Properties predicted by machine learning for possibly hypothetical materials.

Gd2CrI2 [P-3m1] by ML-DFT-HSE06 => predicted band gap 0.00 eV
PdScAlTe5 [C2/m] by ML-DFT-HSE06 => predicted band gap 0.04 eV
Ca3Y4S8 [#12] by ML-GW (G0W0@HSE06) => predicted band gap 0.62 eV
Ca4BiSbO [#107] by ML-DFT-HSE06 => predicted band gap 1.51 eV
Tl6MoO9Cl6 [P21/m] by ML-DFT-HSE06 => predicted band gap 1.81 eV
SrSi6Ge3Au12 [#99] by ML-DFT-HSE06 => predicted band gap 0.00 eV
ordered Al0.5Ga1.5GeTe0.75Se0.25 [#15] by ML-DFT-HSE06 => predicted band gap 1.13 eV
Pb5HfSi4O15 [#1] by ML-DFT-HSE06 => predicted band gap 4.19 eV
TaSbO5 [#12] by ML-DFT-HSE06 => predicted band gap 4.30 eV
Sr5NbSb2F8 [#13] by ML-DFT-HSE06 => predicted band gap 1.27 eV
Sr3Mg3Al8Zn2Ag4 [C2/m] by ML-DFT-HSE06 => predicted band gap 0.00 eV
ErY3S6 [Pm] by ML-DFT-HSE06 (remark: 4f levels left out) => predicted band gap 1.78 eV
BaZn2TeSe2 [#164] by ML-DD-r²SCANH with spin-orbit coupling => predicted band gap 2.02 eV
Sr2Sn3O8 [#12] by ML-DD-RSH-CAM with spin-orbit coupling => predicted band gap 5.83 eV
BaAgCu2F8 [#82] by ML-DFT-HSE06 => predicted band gap 1.56 eV
Rb2SnSi3O9 [P63/m] by ML-DFT-HSE06 => predicted band gap 5.97 eV